Estimates, from a fitted model

Columns: ML-estimated bulk modulus B [GPa]; ML-estimated θ_D [kelvin]; ML-estimated volume per atom [Å^3]; ML-estimated formation enthalpy [eV/at.]; ML-estimated highest phonon frequency [cm^-1]
indium gallium nitride (In0.9Ga0.1N), 135 400 14.98 -0.14 630
Sr2CaCu2Fe2O8, 119 451 12.21 -2.14 640
lanthanum dodecaboride, 214 1029 8.48 -0.33 1100
Ta2Ni3O8, 186 477 10.63 -2.24 830
erbium sodium antimonide (ErNa3Sb2), 33.5 240 27.2 -0.72 190
Mg3Ga2Si2.7Ge0.3O12, 159 681 9.81 -2.91 1000
CeMn3Fe2, 100 298 15.25 -0.11 300
PrNiGa2 intermetallic, 88 299 19.21 -0.67 240
NiKCS, 34.2 264 21.0 -0.38 1400
Si8H7BrO (Cc), 17.5 297 17.06 -0.23 2000
MgH2SeO5, 47.9 440 10.55 -1.51 2600
samarium yttrium manganese sulfide (SmY3MnS8), 75 300 21.3 -2.06 370
CoPdMnAl, 148 357 13.42 -0.46 300
SrRu2 intermetallic, 121 217 19.21 0.11 260
bismuth antimonide (Bi0.03Sb0.97), 40.1 200 30.6 -0.04 150
potassium iron thallium oxide (K2Fe2Tl2O7), 67 262 16.06 -1.40 670
CaP2F12, 16.5 259 13.98 -3.09 930
samarium vanadium telluride (Sm2VTe4), 51 198 29.0 -1.30 200
Al1.8Ca0.18Ga0.2Mg0.08O4Zn0.74, 197 720 9.64 -3.07 810
Sr(FeO3)4, 60 384 12.93 -1.36 840
GaTa3O9, 203 450 11.45 -2.90 920
manganese silver sulfide (MnAgS4) (P21/c), 49.9 270 19.90 -0.43 460
H2C4N3IOF6, 9.6 181 13.62 -0.75 2800
CdCaAsF, 62 301 19.60 -1.92 300